However they are worded, all statements below give machine-learned estimates of the named method's results, not calculations or measurements. Some random noise has been added.

The ML-estimated r2SCAN functional places the interfacial segregation energy for the Ti interstitial at the interface of Y on Si(111) (remark: an idealized interface) at -0.64 eV.
Turning to Cu(111) in contact with Nb-ended aluminium diboride-type NbB2(0001) across an interface containing an amount of B equivalent to 0.15 ML (remark: not checked against measurements), the ML-estimated r2SCAN relaxed film-substrate work of separation amounts to about 3.80 J/m².
Method: ML-estimated HSE06; property: complex binding energy (sum of the two neutral formation energies minus that of the neutral pair); structure: the first-neighbour pair formed by a single Si vacancy and the Co-on-Si substitution in SiGe; value: 0.7 eV.
ML-estimated r2SCAN predicts the interfacial segregation energy for one S atom in an interstitial position at the buried interface of W-covered Ge(001) (remark: an idealized interface) to be -1.58 eV.
The relaxed film-substrate work of separation for the Ag(001)-on-Sr-ended orthorhombic perovskite-type SrHfO3(010) interface carrying 1.2e15 atoms/cm² of Zr (remark: this method failed a lab check: a work of adhesion's change between two substrates), according to ML-estimated r2SCAN+rVV10, is 2.5 J/m2.
The ML-estimated r2SCAN data give the bulk-to-interface segregation energy for a substitutional Mg atom at the junction of La3Se4 and Ge(001) (remark: an idealized interface) as -2.0 eV.
The ML-estimated r2SCAN+rVV10 result for the work of separation (relaxed separated slabs minus the joined interface, per unit area, with the impurity on its preferred side) of the Mo(110)/β-gallia-type Ga2O3(100) junction incorporating 8.5e14 H atoms per square centimetre (remark: this method failed a lab check: a work of adhesion's change between two substrates) is 0.6 J/m².
Density functional theory with ML-estimated HSE06 puts the neutral complex binding energy for the nearest-neighbour pair of interstitial Cu and interstitial Mo in silicon at about 1.0 eV.
If ML-estimated r2SCAN is used for an interface holding a sheet density of 9.7e14 O atoms per cm² between W(110) and rock salt-type NbN(110) (remark: not checked against measurements), the resulting interfacial work of separation (both surfaces relaxed, impurity retained by the one that binds it more strongly) is 1.0 J/m².
The segregation energy (energy change on moving the dopant from inside the semiconductor to its most stable interface site) obtained with ML-estimated r2SCAN for a substitutional Te atom in the interfacial region of Pt/Si(001) (remark: an idealized interface) is -1.6 eV.
